Estimates from a network trained on simulations for materials that may not exist

formula  method  remark  work of separation [J/m²]
P-62m CaAgAs(10-10) on F-43m BeTe(110)  ML-r2SCAN+rVV10  this method failed a lab check  0.88